* Ba8Y2Cu2TeW3O24 (P4/mmm): ML-r2SCAN meta-GGA electron band mass 1.33 m_e
* monolayer GaS on a Pt (100) electrode: ML-r2SCAN+rVV10 with HSE06 band edges (remark: this method failed a lab check) n-type SBH 1.11 eV
* a-Ba0.69Si0.31O1.31: an ML model of a learned potential mass per unit volume 4.60 g/cm³
* ZnTa(211) slab (Pm-3m): ML-DFT (PBEsol) E_vac − EF 4.26 eV
* monolayer PdSe2 on a Cr (110) electrode: ML-r2SCAN+rVV10 with HSE06 band edges (remark: this method failed a lab check) n-type SBH 1.14 eV
* amorphous Ge33Sb4Te57Se6: ML-HSE06 hybrid DFT (remark: a learned potential made the glass) estimated bandgap energy with band tails omitted 1.25 eV
* RbFeO2 (rubidium ferrite) (P42/ncm), (100) facet: ML-r2SCAN meta-GGA specific surface energy 0.62 J/m2
* InScNa2Br6 (R3): ML-r2SCAN+rVV10 formation energy from the elements -1.60 eV atom⁻¹